Q: What does ML-r²SCAN+rVV10 give for tetragonal NbMnMg$_2$N$_4$ [P4/mmm]?
A: The bulk modulus is 211 GPa.

Q: What does ML-r2SCAN meta-GGA give for orthorhombic Mg$_2$Y$_2$Ca [Cmcm]?
A: The energy of formation is -0.03 eV/atom.

Q: What does ML-r²SCAN+rVV10 give for a neutral S vacancy in tetragonal Cu$_3$PSe$_2$S$_2$ [P-42$_1$m] (in the sulfur-rich limit)?
A: The defect formation energy is 1.74 eV.

Task: estimate the ML-r2SCAN meta-GGA result for Ti7Ni3Sb7As [P4/mmm].
Answer: energy of formation -0.51 eV/atom

Task: estimate the ML-r²SCAN+rVV10 with HSE06 band edges result for Ir(111) on C(111) (diamond structure).
Answer: electron barrier 4.05 eV

Task: estimate the ML-r2SCAN meta-GGA result for Sr3Pd2Al9 [Immm].
Answer: predicted band gap 0.00 eV

Q: What does ML-r2SCAN meta-GGA give for Pt dissolved in Co (hcp) at 900 K?
A: The free energy of segregation to grain boundaries is -0.24 eV.

Q: What does an ML model of a learned potential give for amorphous Al64Sb23Mg13 oxide?
A: The density is 3.54 g/cm³.

Task: estimate the ML-HSE06+SOC result for an In$_{0.875}$Ga$_{0.125}$P$_{0.6875}$Sb$_{0.3125}$/In$_{0.3125}$Al$_{0.3125}$Ga$_{0.375}$Sb heterostructure grown on GaAs(001) (remark: this method failed a lab check).
Answer: hole barrier from the first layer into the second -0.61 eV

Q: What does ML-r²SCAN+rVV10 give for monoclinic InAc$_3$O$_6$ [P2$_1$]?
A: The predicted band gap is 2.92 eV.

Task: estimate the ML model of a dielectric-dependent hybrid+SOC result for SrTiO3/Ba0.5Pb0.5HfO3 on PbZr0.5Sn0.5O3(001) (remark: this method failed a lab check).
Answer: hole barrier from the first layer into the second -0.05 eV

Task: estimate the ML-r²SCAN+rVV10 result for monolayer MoSi2N4 on Os(0001).
Answer: unrelaxed work of separation 0.45 J/m²

Q: What does ML-r²SCAN+rVV10 give for In(101) on Hf-ended HfB2(0001) (aluminium diboride structure) (remark: this method failed a lab check)?
A: The work of separation is 3.05 J/m².

Q: What does ML-r2SCAN meta-GGA give for tetragonal Mg$_2$ScLa$_3$ [P4/mmm]?
A: The predicted band gap is 0.00 eV.

Task: estimate the ML-r²SCAN+rVV10 result for the orthorhombic Mg$_3$Ta (001) surface [Immm].
Answer: surface energy 0.99 J/m2

Task: estimate the ML-r2SCAN meta-GGA result for Fe–Nb–Si–B glass (72 at.% Fe, 12 at.% Nb, 7 at.% Si and 9 at.% B) (remark: a learned potential made the glass; the modulus is about 15% above a fully relaxed glass's).
Answer: Young's modulus 152 GPa